Estimates for ideal, clean interfaces

We ran surrogate r2SCAN+rVV10 on an YGe3(010) (Cmcm)/Cr2AlC(10-10) (P6_3/mmc) stack and found that its W_sep is 1.99 J/m².

When a Pb(100) (Fm-3m)/BaSnF6(11-20) (R-3) stack is calculated with surrogate r2SCAN+rVV10 (remark: this method failed a lab check: work of separation), the W_sep is 0.32 J/m².

When a BN(100) (F-43m)/BaHfN2(001) (P4/nmm) stack is calculated with surrogate r2SCAN+rVV10, the W_sep is 1.3 J/m².

We ran surrogate r2SCAN+rVV10 on Fm-3m Ir(100) on Cmce P(010) (remark: this method failed a lab check: work of separation) and found that its W_sep is 3.6 J/m².

We ran surrogate r2SCAN+rVV10 on a Nb2AlC(0001) (P6_3/mmc)/TlInSe2(100) (I4/mcm) stack (remark: this method failed a lab check: work of separation) and found that its W_sep is 2.38 J/m².

When Ta(110) deposited on layered boron nitride-structured BN(0001) is calculated with surrogate r2SCAN+rVV10 (remark: this method failed its lab check), the W_sep is 0.43 J/m².

We ran surrogate r2SCAN+rVV10 on P21/m TiS3(10-1) on I4/mmm Bi2O2Se(103) and found that its W_sep is 0.53 J/m².

When a Ti5Te4(110) (I4/m)/TmMg(100) (Pm-3m) stack is calculated with surrogate r2SCAN+rVV10, the W_sep is 1.78 J/m².